We used a machine-learned model to estimate what the named method would give for every value below; these are not calculations or measurements. Some random noise has been added.

Q: What is the ML-predicted r2SCAN segregation energy (final minus initial energy as the dopant leaves the semiconductor interior for the best interface site) for Zn occupying one Si site at the interface between a-Ta₀.₆Si₀.₄O₂.₃ and Si(001) (remark: an idealized interface; a learned potential made the glass)? A: about 0.2 eV.
With the ML-predicted HSE06 functional, the E_bind (neutral pair from neutral constituents, positive = bound) for a pair made of Ge-site Cu and Si-site Li in zinc-blende Si0.5Ge0.5 (F-43m, an ordered alloy) works out to 1.4 eV.
For the N–Na complex (N_O–Na_i) in rutile germania, the binding energy of the complex for neutral pair from neutral constituents (isolated defects minus complex) expected from ML-predicted HSE06 is about 2.0 eV.
The predicted E_bind (neutral pair from neutral constituents, isolated defects minus complex) for Re on Ge's site next to Sc on Si's site in zinc-blende SiGe (F-43m, an ordered alloy), using ML-predicted HSE06, is about 1.6 eV.
The ML-predicted HSE06 number for the pair binding energy (neutral defects, positive means attraction) of interstitial Cr next to interstitial Hf in diamond-cubic Ge (Fd-3m) is 1.2 eV.
The ML-predicted r2SCAN number for the solute segregation energy (energy with the dopant at its preferred interface site less that with it in the semiconductor) of Fe at an interstitial site at the buried interface of BeAu-covered Si(111) (remark: an idealized interface) is -1.5 eV.
The Eb (neutral defects, positive = bound) for the bismuth–bismuth complex (BiB–BiN) in h-boron nitride (P63/mmc), according to ML-predicted HSE06, is 2.61 eV.
The ML-predicted HSE06 interstitial detachment energy (cost of moving the added interstitial far from the cluster, all species neutral) for diamond-cubic Ge (Fd-3m) containing one Na atom in an interstitial position attached to the vacancy-dopant cluster Te2V is 1.4 eV.
In ML-predicted HSE06, the pairing energy for neutral defects (positive = bound) associated with interstitial Ni complexed with a W atom occupying a Si lattice site in zincblende SiGe (#216, alloy in an ordered configuration) is 1.2 eV.
When Te_O-Hᵢ in quartz (silica) (P3₂21, #154) is treated with ML-predicted HSE06, the binding energy (positive if they attract) (between neutral defects) is -0.3 eV.
The interface segregation energy (referenced to the dopant inside the semiconductor, negative if the best interface site attracts it) obtained with ML-predicted r2SCAN for an interstitial Zr atom in the interfacial region of a-HfO₂/Ge(001) (remark: an idealized interface; a learned potential made the glass) is about -4.8 eV.
